# Surrogate-model predictions for materials that may not exist

compound; functional; remark; formation energy E_f [eV per atom]
Ni85Mo8Co7 metallic glass; ML-r²SCAN; a learned potential made the glass; 0.14
a-Ta21Sb63S16; ML-r2SCAN+rVV10; a learned potential made the glass; -0.13
a-Si52C24N24 (at.%, ρ = 2.342 g/cm³); ML-r2SCAN+rVV10; a learned potential made the glass; -0.18
amorphous In57Zn43 oxide; ML-r2SCAN+rVV10; a learned potential made the glass; -1.68